# A fitted model's guesses for materials that may not exist (not first-principles results)

Calculations on Sr0.5Pb0.5ZrO3/KTaO3 on PbSnO3(001) with an ML model of a dielectric-dependent hybrid+SOC (remark: this method failed a lab check) yield a hole barrier from the first layer into the second of 0.83 eV. Calculations on the junction between K0.5Ag0.5TaO3 and SrTi0.75Ge0.25O3 (substrate: SrTiO3(001)) with an ML model of a dielectric-dependent hybrid+SOC (remark: this method failed a lab check) yield a hole barrier from the first layer into the second of 0.09 eV. Calculations on the junction between β-Al0.75In0.5Ga0.75O3 and β-Al1.5In0.5O3 (substrate: β-Ga2O3(001)) with an ML model of a dielectric-dependent hybrid+SOC (remark: this method failed a lab check) yield a hole barrier from the first layer into the second of 0.37 eV. Calculations on the junction between LaSc0.75Lu0.25O3 and LaAl0.5Sc0.5O3 (substrate: BiInO3(001)) with an ML model of a dielectric-dependent hybrid+SOC (remark: this method failed a lab check) yield a hole barrier from the first layer into the second of 0.12 eV.